At the ML-r²SCAN level, Ca₂Ga₂SiO₆(OH)₂ (I4̄2m) shows a r2SCAN high-frequency relative permittivity of 2.9. According to ML-r²SCAN, GdY₂Si₂ (P1) has a bulk modulus B0 of 73 GPa. According to ML-r2SCAN+rVV10, zirconium trisulfide monolayer in contact with titanium nitride (100) has a work of adhesion W_adh for rigid separation of 1.3 J/m2. According to ML-r2SCAN+rVV10, bilayer BiSe₂O₅(OH) (remark: this method failed a lab check) has an interlayer separation energy of 0.30 J/m2.